ML-r2SCAN+rVV10 gives Cs3Rb3Li2Mg2I12 (space group R-3c) an E_form of -1.5 eV atom⁻¹. ML-r2SCAN with HSE06 band edges gives interstitial Zn in MgZn2P2 (space group P-3m1) (remark: further charges may be stable) a donor level (1+/0) above Ev of 0.9 eV.